Predictions of a model fitted to DFT for real and hypothetical materials (not first-principles results):

ML-r2SCAN+D3 run on amorphous Ge12As9Te70Ga9 (remark: a learned potential made the glass) finished: estimated E_g excluding tail states = 1.0 eV
ML-HSE06 run on amorphous La0.51Si0.39Mg0.1O1.001N0.429 (remark: a learned potential made the glass) finished: estimated electronic band gap taking tail states into account = 4.0 eV